tetragonal GeO(TeO3) (P-4m2, #115) was studied in ML-DD-r2SCANH with spin-orbit coupling, where its excess of the least direct gap over the band gap by DD-r2SCANH equals 0.117 eV. Cs5NbSbAsS6 (R3m) was studied in ML-r2SCAN+rVV10 shifted to the HSE06 gap, where its predicted onset above band gap equals 0.052 eV. rhombohedral Sr3NiO4 (R-3c, #167) was studied in ML-DFT (r2SCAN), where its magnetisation equals 0.004 T. Within ML-DFT (r2SCAN), monoclinic samarium orthovanadate (SmVO4) (P2_1/c, #14) is found to have a highest phonon frequency of 967 cm-1.